Estimated by a model fitted to DFT

1. Ga(010) on ThO2(111) (fluorite structure): estimated r2SCAN+rVV10 (remark: this method failed a lab check: a work of adhesion's change between two substrates) work of interfacial separation per unit area 0.76 J m-2
2. orthorhombic VB(010) on top of orthorhombic Rb₂P₃(111): estimated r2SCAN+rVV10 (remark: this method failed a lab check: work of separation) interface separation energy 2.38 J m-2
3. P63/mmc Er(10-10) on I41/amd WB(001): estimated r2SCAN+rVV10 interface separation energy 3.77 J m-2
4. SiC(111)B [F4̄3m] on top of trigonal SrMg₂N₂(0001): estimated r2SCAN+rVV10 interface separation energy 2.75 J m-2
5. tetragonal MnAl(001) on top of cubic RbHgF₃(100): estimated r2SCAN+rVV10 (remark: this method failed a lab check: work of separation) interface separation energy 3.47 J m-2
6. hexagonal Ti(101̄1) on top of tetragonal Pd₄Se(100): estimated r2SCAN+rVV10 interface separation energy 5.32 J m-2
7. cubic TmAu(111) on top of trigonal BaMg₂P₂(0001): estimated r2SCAN+rVV10 (remark: this method failed a lab check: work of separation) interface separation energy 1.49 J m-2
8. Fm-3m HfB12(111) on Fd-3m YPt2(111): estimated r2SCAN+rVV10 interface separation energy 5.08 J m-2
9. Al₃Sc(111) on MgB₂(101̄1): estimated r2SCAN+rVV10 (remark: this method has passed no lab check, and failed one on pairs that react) work of interfacial separation per unit area 2.5 J m-2
10. cubic ErMg(111) on top of monoclinic MgV₂O₆(101̄): estimated r2SCAN+rVV10 (remark: this method failed a lab check: work of separation) interface separation energy 2.7 J m-2
11. cubic ScAl₃(100) on top of orthorhombic ZrGe(001): estimated r2SCAN+rVV10 interface separation energy 2.19 J m-2
12. Imm2 SrSi6N8(010) on P-31m BaSb2O6(10-11): estimated r2SCAN+rVV10 interface separation energy 1.6 J m-2
13. cubic Al(100) on top of tetragonal Ta₂B(211): estimated r2SCAN+rVV10 interface separation energy 3.76 J m-2
14. cubic ZrB₁₂(100) on top of cubic YbIn(100): estimated r2SCAN+rVV10 interface separation energy 2.95 J m-2
15. cubic NiAl(110) on top of tetragonal NbGa₃(001): estimated r2SCAN+rVV10 interface separation energy 2.95 J m-2
16. trigonal MgCl₂(0001) on top of tetragonal BiOF(001): estimated r2SCAN+rVV10 interface separation energy 0.24 J m-2
17. tetragonal Zr₅Te₄(100) on top of cubic SiC₂N₄(110): estimated r2SCAN+rVV10 (remark: this method failed a lab check: work of separation) interface separation energy 0.7 J m-2
18. cubic TiW(100) [bcc (100)] on top of rhombohedral Ni₃C(101̄4): estimated r2SCAN+rVV10 interface separation energy 5.14 J m-2
19. cubic Rh(111) on top of hexagonal Nb₂GaC(0001): estimated r2SCAN+rVV10 interface separation energy 6.04 J m-2
20. hexagonal Co(101̄0) on top of orthorhombic CaAg(001): estimated r2SCAN+rVV10 interface separation energy 2.45 J m-2
21. cubic Fe(111) on top of tetragonal V₃B₂(100): estimated r2SCAN+rVV10 interface separation energy 5.12 J m-2
22. hexagonal GaN(112̄0) on top of orthorhombic Ca₂GeO₄(100): estimated r2SCAN+rVV10 interface separation energy 1.21 J m-2
23. tetragonal Mn₂Au(001) on top of monoclinic Pd₅B₂(201): estimated r2SCAN+rVV10 interface separation energy 3.31 J m-2
24. Pb(001) on brookite-structured TiO₂(110): estimated r2SCAN+rVV10 (remark: this method failed a lab check: a work of adhesion's change between two substrates) work of interfacial separation per unit area 0.45 J m-2